Estimates, from a fitted model

As a reference point, YbPtRh has an ML-estimated Hill shear modulus of 50 GPa.